FeNi3 (C2/m), (100) surface | ML-r²SCAN | work function 4.71 eV
ZnIrGa (P63/mmc), (10-10) surface | ML-r²SCAN | work function 4.48 eV